These calculated values have been blurred a little, so none is exact.

Density functional theory with approximate HSE puts the metastable (0/-1) defect level below the bottom of the conduction band for Mg on the Ga site adjacent to S on the O site in monoclinic gallium oxide at 2.3 eV.
We consider C on the N site adjacent to Ti on the Al site in aluminum nitride, for which the approximate HSE E$_{bind}$ for neutral defects (positive = bound) is about 2.96 eV.
If approximate HSE is used for a substitutional Mg atom adjacent to a substitutional S atom in cubic diamond (carbon), the resulting E$_{bind}$ for neutral defects (positive = bound) is 7.8 eV.
The approximate r²SCAN E$_{bind}$ for ($\mathrm{S_{O}}$–$\mathrm{Sr_{Hf}}$)$^{-2}$ formed from $\mathrm{S_{O}}^{0}$ + $\mathrm{Sr_{Hf}}^{-2}$ (positive = bound) for S on the O site adjacent to Sr on the Hf site in baddeleyite-type hafnium oxide is 0.6 eV.
Entry for Al on the Zn site adjacent to Na on the Zn site in zinc-blende ZnS: approximate r²SCAN E$_{bind}$ for ($\mathrm{Al_{Zn}}$–$\mathrm{Na_{Zn}}$)$^{0}$ formed from $\mathrm{Al_{Zn}}^{+1}$ + $\mathrm{Na_{Zn}}^{-1}$ (positive = bound) = about 0.6 eV.
